These calculated values have been blurred a little, so none is exact

* 2H-moly disulfide, Se_S–Nb_Mo complex: approximate HSE06 hybrid DFT association energy (isolated defects minus complex) for EF at the CBM 0.14 eV
* 4H-SiC (space group P63mc), Ti on Si's site next to interstitial C: approximate HSE06 hybrid DFT association energy (isolated defects minus complex) for EF at the VBM 0.86 eV
* diamond-cubic Ge (space group Fd-3m), N on Ge's site next to P on Ge's site: approximate HSE06 hybrid DFT association energy (isolated defects minus complex) for EF at the CBM 0.99 eV
* beta-Ga2O3 (space group C2/m), Ca on Ga's site next to Mg on Ga's site: approximate HSE06 hybrid DFT (0/-) acceptor level above the valence band 0.85 eV
* rhombohedral LaAlO3 (space group R-3c), Hf on Al's site next to N on O's site: approximate HSE06 hybrid DFT association energy (isolated defects minus complex) for EF at midgap 0.67 eV
* c-elemental silicon, Te_Si–Al_Si complex: approximate HSE06 hybrid DFT (+/0) donor level above the valence band 1.15 eV
* rutile tin(IV) oxide (space group P4_2/mnm), Cl_i migration, singly positive: approximate r2SCAN meta-GGA migration energy along [0 0 1] 0.51 eV
* hafnium zirconate (space group Pc), H_i–V_O complex, an ordered alloy: approximate HSE06 hybrid DFT (remark: the atom fills the vacancy) (+/-) transition level above the valence band 4.56 eV
* ZB indium monophosphide, V_In–S_P complex: approximate HSE06 hybrid DFT (remark: S_P–v_In(+1) can rearrange into a lower defect; S_P–v_In can rearrange into a lower defect) (+/0) donor level below the conduction band 1.15 eV
* CaF2 (space group Fm-3m), Y on Ca's site next to Y on Ca's site: approximate HSE06 hybrid DFT (remark: the host may rearrange around Y_Ca–Y_Ca(-1); the host may rearrange around Y_Ca(-1)) association energy (isolated defects minus complex) for Y_Ca^{-} + Y_Ca^{0} ⇌ (Y_Ca–Y_Ca)^{-} 1.12 eV
* bixbyite diindium trioxide, Ga_In–Al_In complex: approximate HSE06 hybrid DFT association energy (isolated defects minus complex) for Fermi level at the host's own trapped hole's level 0.12 eV
* wurtzite AlN (space group P63mc), O on N's site next to Y on Al's site: approximate HSE06 hybrid DFT association energy (isolated defects minus complex) for EF at midgap 0.4 eV
* ceria (CeO2) (space group Fm-3m), Sc on Ce's site next to a vacancy of O: approximate HSE06 hybrid DFT (remark: a lower state of Sc_Ce–v_O(0) may be missing) (+/0) donor level below the conduction band 0.54 eV
* anatase titanium(IV) oxide (space group I4_1/amd), Al_i migration, triply positive: approximate r2SCAN meta-GGA 3D migration barrier 0.77 eV
* 2H-tungsten(IV) selenide, V_W–Re_W complex: approximate HSE06 hybrid DFT (0/-) acceptor level above the valence band 0.35 eV
* diamond (carbon), H_i–Si_C complex: approximate HSE06 hybrid DFT association energy (isolated defects minus complex) for Si_C^{0} + H_i^{+} ⇌ (Si_C–H_i)^{+} 0.85 eV